ordered Mg0.4Zn0.6Te0.2S0.8 (P2_1, monoclinic), (10-1) surface plane; ML-r2SCAN meta-GGA; ionization potential (IP): 6.21 eV
CsKF3 (P-421m), (110) surface; ML-r2SCAN+rVV10; ionization potential (IP): 6.21 eV
Sr3SnO4 (Cm), (010) surface; ML-r2SCAN meta-GGA; ionization potential (IP): 3.46 eV
NaNbN2 (I-42d), (101) surface; ML-r2SCAN meta-GGA; ionization potential (IP): 3.70 eV
Hf5 O12 Rb4 (P-3, trigonal), (01-12) surface plane; ML-r2SCAN+rVV10; ionization potential (IP): 4.67 eV
MnTlCl3 (P63/mmc), (10-10) surface; ML-r2SCAN+rVV10; ionization potential (IP): 6.10 eV
Se4 Sm2 Zn1 (R-3m, rhombohedral), (01-18) surface plane; ML-r2SCAN+rVV10 (remark: 4f levels left out); ionization potential (IP): 5.64 eV
O4 Sr1 Te2 (Pbcm, orthorhombic), (010) surface plane; ML-r2SCAN+rVV10; ionization potential (IP): 5.67 eV
Au3 Lu1 O15 Sr2 Ta4 (P2_1, monoclinic), (10-2) surface plane; ML-r2SCAN meta-GGA; ionization potential (IP): 5.47 eV
Al1 Sc1 Te3 (Cmc2_1, orthorhombic), (010) surface plane; ML-r2SCAN+rVV10; ionization potential (IP): 5.49 eV
Mg7 Na4 Sb10 Sn6 (R3c, rhombohedral), (11-20) surface plane; ML-r2SCAN meta-GGA; ionization potential (IP): 4.23 eV
tin thiohypodiphosphate (Sn2P2S6) (C2/c, monoclinic), (100) surface plane; ML-r2SCAN+rVV10; ionization potential (IP): 5.92 eV
Cd1 F4 K1 Na1 (P6_3, hexagonal), (10-10) surface plane; ML-r2SCAN meta-GGA; ionization potential (IP): 6.61 eV
Br10 Cs6 Mg1 Ni1 (C222, orthorhombic), (110) surface plane; ML-r2SCAN meta-GGA; ionization potential (IP): 5.18 eV
Ca1 Co1 La1 O4 (I4mm, tetragonal), (102) surface plane; ML-r2SCAN meta-GGA; ionization potential (IP): 4.34 eV
rock-salt sodium hydride, (100) surface plane; ML-r2SCAN meta-GGA; ionization potential (IP): 4.65 eV
manganese(II) oxide (MnO) (R3m, rhombohedral), (10-11) surface plane; ML-r2SCAN meta-GGA; ionization potential (IP): 3.93 eV
Be1 Rb2 Te2 (Ibam, orthorhombic), (010) surface plane; ML-r2SCAN meta-GGA; ionization potential (IP): 3.38 eV
Sc5Tl3WO15 (P-6m2), (10-11) surface; ML-r2SCAN meta-GGA; ionization potential (IP): 6.48 eV
O8 Sc4 Zr1 (C2/m, monoclinic), (20-1) surface plane; ML-r2SCAN meta-GGA; ionization potential (IP): 7.54 eV
O8 Pt1 Sr1 W2 (P4_2/m, tetragonal), (114) surface plane; ML-r2SCAN meta-GGA; ionization potential (IP): 6.16 eV
Cd1 Pb6 Te7 (R-3, rhombohedral), (0001) surface plane; ML-r2SCAN+rVV10; ionization potential (IP): 4.98 eV
Ag4 Hf3 S8 (P4_332, cubic), (110) surface plane; ML-r2SCAN meta-GGA; ionization potential (IP): 5.85 eV
Ba2 In1 O6 Ru1 (P-3m1, trigonal), (01-11) surface plane; ML-r2SCAN meta-GGA; ionization potential (IP): 4.12 eV
O48 Pt1 S1 Sn22 (I4/mcm, tetragonal), (301) surface plane; ML-r2SCAN+rVV10; ionization potential (IP): 6.54 eV
Br4 Cs2 Mg1 (P6_522, hexagonal), (0001) surface plane; ML-r2SCAN+rVV10; ionization potential (IP): 6.07 eV
ZnSe (P21/c), (10-1) surface; ML-r2SCAN+rVV10; ionization potential (IP): 5.95 eV
K1 Li1 Na1 P7 (P-1, triclinic), (100) surface plane; ML-r2SCAN+rVV10; ionization potential (IP): 4.16 eV
O4 Pb1 Sn1 (P-42_1m, tetragonal), (110) surface plane; ML-r2SCAN+rVV10; ionization potential (IP): 7.69 eV
Fr4Bi2O5 (C2/m), (201) surface; ML-r2SCAN+rVV10; ionization potential (IP): 3.31 eV
As1 Br6 Hg1 Tl2 (Fm-3m, cubic), (111) surface plane; ML-r2SCAN+rVV10; ionization potential (IP): 6.23 eV
Bi3 Ge3 S3 Se9 Y1 (R3c, rhombohedral), (01-18) surface plane; ML-r2SCAN meta-GGA; ionization potential (IP): 5.74 eV